{"compound": "melt-quenched amorphous P–Te–Se (3 at.% P, 51 at.% Te and 46 at.% Se)", "method": "ML-r2SCAN+rVV10", "remark": "a learned potential made the glass", "formation energy [eV atom⁻¹]": 0.10}
{"compound": "Cs6VN6F2", "space_group": "C2/m", "method": "ML-PBEsol", "ΔHf [eV atom⁻¹]": -0.96}
{"compound": "Mn1 Pa1 Se3 (011)", "space_group": "Cmcm, #63", "method": "ML-RPBE", "E_ads(H) from RPBE [eV]": 0.08}
{"compound": "Nd2 O5 Tl2", "space_group": "C2/m, #12", "system": "neutral V_{O} defect, O-rich", "method": "ML-r²SCAN", "formation enthalpy [eV]": 1.96}
{"compound": "Co1 Cr2 Ga1 Mn2 Pd18", "space_group": "Pbcm, #57", "method": "ML-r²SCAN", "ΔHf [eV atom⁻¹]": -0.25}
{"compound": "K0.5Na0.5NbO3/Ba0.5Sr0.5TiO3 heterojunction, coherently strained to (001)-oriented AgNbO3", "method": "an ML model of a dielectric-dependent hybrid + spin-orbit coupling", "remark": "this method failed a lab check", "CBO (Ba0.5Sr0.5TiO3 relative to K0.5Na0.5NbO3) [eV]": 0.49}
{"compound": "Ti2VC2", "space_group": "R-3m", "system": "(10-14) surface", "method": "ML-r²SCAN", "work function Φ [eV]": 3.95}
{"compound": "Cd1 Se2 Zn1 (010)", "space_group": "Pna21, #33", "system": "from the bulk band edges", "method": "ML-HSE06", "valence band maximum below the vacuum level [eV]": 6.28}
{"compound": "Li1 S8 Sn4 Ta1 Te2", "space_group": "R3, #146", "method": "ML-r²SCAN", "predicted band gap [eV]": 0.03}
{"compound": "MgAl7BO13", "space_group": "Fdd2", "method": "ML-r2SCAN, quasi-harmonic to first order", "mean linear thermal expansion coefficient at room temperature from r2SCAN [×10⁻⁶ K⁻¹]": 4.4}
{"compound": "Na2CaOs4P4", "space_group": "I4/mmm", "system": "(103) surface", "method": "ML-r²SCAN", "γ_surf [J/m²]": 1.27}
{"compound": "As16 Ca7 Cd12 Mg5", "space_group": "P-3m1, #164", "method": "ML-G0W0 with spin-orbit coupling", "predicted band gap [eV]": 1.07}
{"compound": "Pt3Nb–a-HfO2 interface, with 2 interfacial O atoms per nm²", "method": "ML-r²SCAN", "remark": "a learned potential made the glass; this method failed a lab check", "effective work function [eV]": 4.83}
{"compound": "Se1 Si1 (01-12)", "space_group": "R3m, #160", "method": "ML-r2SCAN+rVV10", "γ_surf [J/m²]": 0.37}
{"compound": "Cs3 Nb1 S2 Se2", "space_group": "Cmm2, #35", "system": "N_{Se} defect", "method": "ML-HSE06", "remark": "further charges may be stable", "(0/-) level relative to the valence band maximum [eV]": 1.35}
{"compound": "BiSe2(10-1) [C2/m]/BaTe(100) [Fm-3m]", "method": "ML-r2SCAN+rVV10", "remark": "this method failed a lab check", "W_sep [J/m²]": 0.49}
{"compound": "Co1 Ge1 Hf4", "space_group": "P4/mcc, #124", "system": "neutral V_{Co} defect, Co-rich", "method": "ML-r²SCAN", "formation enthalpy [eV]": 1.87}
{"compound": "CdCO3·H2O", "space_group": "C2/c, #15", "system": "V_{O} defect, growth conditions most conducive to defect formation", "method": "ML-r2SCAN with HSE06 band edges", "remark": "further charges may be stable", "E_form (EF at midgap) [eV]": 1.87}
{"compound": "In0.25Ga0.75Sb/CdS0.4375Se0.5625 heterojunction, coherently strained to (110)-oriented AlAs0.875Sb0.125", "method": "ML-HSE06 + spin-orbit coupling", "remark": "this method failed a lab check", "VBO (In0.25Ga0.75Sb relative to CdS0.4375Se0.5625) [eV]": 1.97}
{"compound": "La9Be3Al3Ir2S25", "space_group": "C2/c", "system": "interstitial Al", "method": "ML-DD-RSH-CAM", "remark": "further charges may be stable", "(+/0) level relative to the valence band maximum [eV]": 1.81}
{"compound": "Pu3 Si2 (11-1)", "space_group": "P21/c, #14", "method": "ML-r²SCAN", "γ_surf [J/m²]": 1.14}
{"compound": "Cu2 Mg1 Sn1 Te4", "space_group": "P-1, #2", "method": "ML-r²SCAN", "bulk modulus B [GPa]": 44.4}
{"compound": "Bi1 O4 Tl1", "space_group": "P2/c, #13", "method": "ML-r²SCAN", "remark": "without LO-TO splitting", "highest phonon wavenumber at q = 0 (without LO–TO splitting) [cm⁻¹]": 630}
{"compound": "Ag2BeGeO4", "space_group": "I-4", "method": "ML-r²SCAN", "electronic contribution to the dielectric constant": 4.36}